Note: every value here is a machine-learned estimate of the named method's result; none was calculated or measured. Some random noise has been added.

If ML-r2SCAN is used for Al substituting for Si at the junction of Na (bcc) and Si(110) (remark: an idealized interface), the resulting interface segregation energy (referenced to the dopant inside the semiconductor, negative if the best interface site attracts it) is -0.5 eV.
Using ML-r2SCAN, we find that the dopant segregation energy for the CrGe (FeSi type)/Si(111) heterointerface hosting the B-on-Si substitution (remark: an idealized interface) is about -0.17 eV.
For Pt(001) on RuO2(101) (rutile structure) with S at 0.60 monolayer coverage where the two meet (remark: not checked against measurements), the work of separation (relaxed separated slabs minus the joined interface, per unit area, with the impurity on its preferred side) expected from ML-r2SCAN is about 0.2 J/m².
Based on ML-HSE06, the neutral-pair binding energy for the first-neighbour pair formed by a vacant Ti site and Ni at an interstitial site in rutile TiO2 is estimated at 6.4 eV.
System: the S-on-Ge substitution in the first coordination shell of a single Cu interstitial in SiGe (F-43m); functional: ML-HSE06; pair stabilization energy (energy saved by combining two neutral defects into a neutral complex): 1.17 eV.
The ML-r2SCAN value of the dopant segregation energy (best interface site relative to the semiconductor interior, negative if the interface is preferred) for interstitial Co at the Si(110) face beneath a layer of TaIr3 (remark: an idealized interface) is -1.51 eV.
ML-HSE06 predicts the pair dissociation energy (energy needed to split the neutral pair into isolated neutral defects) for In substituting for Zn and substitutional O on the Se site in adjacent positions in the ZnSe (F-43m) lattice to be 0.92 eV.
The entry for a single Cr interstitial at the plane of contact between BaGe (relaxed from COD 2311050) and Si(001) (remark: an idealized interface) records the ML-r2SCAN interfacial segregation energy as -1.5 eV.
For SnO2(110) (rutile structure) covered first with O at 14.0 atoms per nm² and then with Pd(111) (remark: not checked against measurements), ML-r2SCAN gives the interfacial work of separation as 0.7 J/m2.
Next is B-ended HfB2(0001) (aluminium diboride structure) covered first with 6.7 atoms/nm² of B and then with Sc(0001) (remark: not checked against measurements), where ML-r2SCAN puts the relaxed separation work at 4.11 J/m².
The relaxed adhesion energy (work per area to split the interface, minimized over which surface keeps the impurity) obtained with ML-r2SCAN+rVV10 for Sr(111) in contact with CuAl2-type W2B(101) across an interface containing 4.1e14 atoms/cm² of H (remark: this method has passed no lab check, and failed one on pairs that react) is 2.44 J/m2.
The value we adopt for the ML-HSE06 capture energy (drop in energy on adding one neutral interstitial to the neutral cluster) of a vacancy whose nearest neighbours include four Zn in germanium after capturing an extra Cu atom between lattice sites is about 1.9 eV.
With the ML-r2SCAN+rVV10 functional, the relaxed separation work for LaScO3(100) (orthorhombic perovskite structure) coated with Zn(0001), with H at a dose of 3.6e14 cm^-2 at the boundary (remark: this method failed a lab check: a work of adhesion's change between two substrates) works out to 0.9 J/m2.
